# Estimates from a network trained on simulations for known or invented materials (not calculations)

1. Na2FeSc3O7 [P63/mmc]: ML-r2SCAN+U ΔE to next VB (same spin) 0.000 eV
2. CrF8H2 [P-1]: ML-r2SCAN+rVV10 ΔE to next VB (same spin) 0.041 eV
3. Ac2NiMnO6 [C2/m]: ML-r2SCAN+U ΔE to next VB (same spin) 0.062 eV
4. Cl7MnNpO2Tl2 [P21]: ML-r2SCAN+rVV10 ΔE to next VB (same spin) 0.015 eV
5. F22Mg2Mn3Ru3 [P312]: ML-DFT-r2SCAN ΔE to next VB (same spin) 0.021 eV
6. CrNb4O20SiV2 [P-4]: ML-r2SCAN+rVV10 ΔE to next VB (same spin) 0.007 eV
7. AgCuFO4S [C2/c]: ML-DFT-r2SCAN ΔE to next VB (same spin) 0.005 eV
8. CoF3 [I4/mcm]: ML-r2SCAN+U ΔE to next VB (same spin) 0.002 eV
9. Bi3FeO14Pb4 [R-3m]: ML-r2SCAN+U ΔE to next VB (same spin) 0.032 eV
10. Ag4FeGe2S7 [C2]: ML-DFT-r2SCAN ΔE to next VB (same spin) 0.391 eV
11. As4Bi4Cu3O30Se2Sr3 [Pm]: ML-DFT-r2SCAN ΔE to next VB (same spin) 0.096 eV
12. CsLiNpF6 [P-31c]: ML-DFT-r2SCAN ΔE to next VB (same spin) 0.000 eV
13. CaYFeVO6 [Pc]: ML-r2SCAN+U ΔE to next VB (same spin) 0.000 eV
14. CoF5Ga [C2/c]: ML-r2SCAN+U+rVV10 ΔE to next VB (same spin) 0.039 eV
15. Rb2FeI2F2 [C2/m]: ML-r2SCAN+U ΔE to next VB (same spin) 0.447 eV
16. Mn3Cr2Nb(AsO4)6 [P1]: ML-r2SCAN+U ΔE to next VB (same spin) 0.201 eV
17. CrF8GaLi2 [P-1]: ML-r2SCAN+U ΔE to next VB (same spin) 0.070 eV
18. CdUCl6 [R-3]: ML-r2SCAN+rVV10 ΔE to next VB (same spin) 0.037 eV
19. BiCa2NiO6 [P-1]: ML-r2SCAN+U ΔE to next VB (same spin) 0.327 eV
20. HfNiO8P2 [P21/m]: ML-r2SCAN+U ΔE to next VB (same spin) 0.005 eV
21. B6Cd3O30Re3Rh3Sb2 [P-1]: ML-DFT-r2SCAN ΔE to next VB (same spin) 0.042 eV
22. NaCeP2O7 [Pnma]: ML-r2SCAN+U ΔE to next VB (same spin) 0.000 eV
23. I4MnTl2 [I-42m]: ML-r2SCAN+U+rVV10 ΔE to next VB (same spin) 0.039 eV
24. BiO6SiV [P21/c]: ML-r2SCAN+rVV10 ΔE to next VB (same spin) 0.004 eV